WF₅ [Pnma] | ML-r2SCAN+U+rVV10 shifted to the HSE06 gap | onset of direct absorption at 1 per μm 2.64 eV
SnNiCuCoGa₉S₁₆ [P1̄] | ML-r2SCAN+rVV10 | distance to the next conduction band 0.21 eV
RbNiMn2S4 [Cmcm] | ML-r²SCAN | resistivity times mean free path 61.1 ×10⁻¹⁶ Ω m²
GaNa₅S₄ [P2₁/m] | ML-r²SCAN | distance to the next conduction band 0.91 eV